Estimates for ideal, clean interfaces

fcc Th(111)/L12 VRh₃(111) stack by ML-r²SCAN+rVV10 → work of separation 4.11 J/m²
I4/mcm Pt3Ge(211) on Fm-3m ScSb(100) by ML-r²SCAN+rVV10 → work of separation 2.24 J/m²
cubic NiAl(111)/monoclinic TiS₃(001) stack by ML-r²SCAN+rVV10 (remark: this method failed a lab check: work of separation) → work of separation 1.72 J/m²
cubic LaNi₂(100)/hexagonal LaCu₂(0001) stack by ML-r²SCAN+rVV10 → work of separation 2.84 J/m²
hexagonal PdTe(101̄0)/cubic Cu₃TaSe₄(110) stack by ML-r²SCAN+rVV10 (remark: this method failed a lab check: work of separation) → work of separation 0.65 J/m²
Im-3m K(110) on P63/mmc MnBi(10-10) by ML-r²SCAN+rVV10 → work of separation 0.94 J/m²
rhombohedral Ni₃Se₂(101̄1)/hexagonal Ta₂AlC(0001) stack by ML-r²SCAN+rVV10 → work of separation 3.28 J/m²
orthorhombic Cu₂GeTe₃(121)/orthorhombic Si₂N₂O(100) stack by ML-r²SCAN+rVV10 (remark: this method failed a lab check: work of separation) → work of separation 1.96 J/m²